NbMoSi4 (P2), (001) surface / ML-DFT (r2SCAN) / adsorption energy of H by r2SCAN: -0.36 eV
GeSiTe3 (P-1), (0 0 1) face / ML-RPBE / adsorption energy of S by RPBE: 0.89 eV
ZrK2Se3 (P21/m), (1 0 0) face / an ML model of the study of adsorption in HSE06 (starting from r2SCAN+rVV10's structures) / adsorption energy of S by HSE06: 0.41 eV
CoMoP (F-43m), (111) surface / an ML model of the study of adsorption in HSE06+D4 (starting from r2SCAN's structures) / adsorption energy of H by HSE06+D4: -0.99 eV
Ag8Ca2Sb (P-6m2), (0001) face / ML-RPBE / adsorption energy of Cl by RPBE: -1.71 eV
Sn2Al2Hf3 (Immm), (0 0 1) face / ML-DFT (r2SCAN) / adsorption energy of OH by r2SCAN: -1.05 eV
Zr4Fe3Ni2P5 (P-6m2), (20-21) surface / ML-DFT (r2SCAN) / adsorption energy of Cl by r2SCAN: -2.57 eV
Ag2Pt (P63/mmc), (10-10) face / an ML model of the study of adsorption in HSE06+D4 (starting from r2SCAN+rVV10's structures) / adsorption energy of O by HSE06+D4: 1.90 eV